Estimates, from a fitted model

Columns: ML-estimated lattice parameter a [Å]; ML-estimated modulus of compression [gigapascals]; ML-estimated melting temperature [kelvins]; ML-estimated total thermal conductivity [W/(cm K)]
Tb₃Be₀.₅Si₀.₉₈Ba₀.₀₂S₇ [P6₃, no. 173] | 10.0, 74, 1605, 0.0110
Nb₂GeC₀.₆₅N₀.₃₅ [P6₃/mmc, no. 194] | 3.27, 209, 2158, 0.223
Y6 Zn23 [Fm3̄m, no. 225] | 6.7, 79, 1203, 0.251
Bi1 S3 Si1 [R3̄, no. 148] | 7.5, 36.3, 1019, 0.0119
Y₀.₂₄Yb₀.₇₆PO₄ [I4₁/amd, no. 141] | 7.4, 141, 1947, 0.0495
Br2 Ce1 [P6₃/mmc, no. 194] | 4.21, 19.2, 1146, 0.0156
Sc₀.₉₂V₀.₀₈N₀.₈₆O₀.₁₃ [Fm3̄m, no. 225] | 5.42, 197, 2554, 0.073
GdAl2B2 [I4/mmm] | 4.27, 118, 1973, 0.269
Pr1 Rh1 Sn1 [P6₃mc, no. 186] | 7.1, 98, 1721, 0.070
Ta₅Pd₀.₄Au₁.₆ [I4/mmm, no. 139] | 4.50, 219, 2166, 0.147
Ca5 Nb2 O15 Ta2 [P3̄m1, no. 164] | 6.02, 133, 2065, 0.0150
Ba1 Cu1 F1 Sb1 [P4/nmm, no. 129] | 4.38, 54, 1269, 0.0229
Ga6 K1 [Pm3̄m, no. 221] | 5.95, 44.7, 630, 0.205
Ga1 Gd3 Y1 [Pm3̄m, no. 221] | 5.12, 45.6, 1368, 0.054
Mn0.94Fe0.06NiGe [P63/mmc] | 4.39, 115, 1252, 0.079
C1 Nd1 O2 [R3̄m, no. 166] | 4.78, 98, 1819, 0.0374
Ti₀.₂₂₀₈Nb₀.₀₁₉₂V₀.₁₇Zr₀.₁₇Mn₀.₁₇Co₀.₁₇Fe₀.₀₈ [P6₃/mmc, no. 194] | 5.24, 148, 1405, 0.107
CsCa₀.₉₉Tm₀.₀₁Cl₁.₅I₁.₅ [Pm3̄m, no. 221] | 5.50, 18.8, 1024, 0.0068
TmSeF [P4/nmm] | 4.05, 76, 1825, 0.0369
Ba2 Gd2 Ge1 O7 [P4̄2₁m, no. 113] | 8.3, 111, 2013, 0.0165
As2 Ru1 Tb1 Zn1 [P3̄m1, no. 164] | 4.14, 89, 1571, 0.0440
W₀.₅Te₀.₅ [Im3̄m, no. 229] | 4.79, 51, 1662, 0.075
Ti₀.₈Nb₀.₂Mo₂ [Fd3̄m, no. 227] | 7.0, 225, 2298, 0.52
Mn2.8Sn0.2O4 [I41/amd] | 8.2, 160, 1693, 0.0382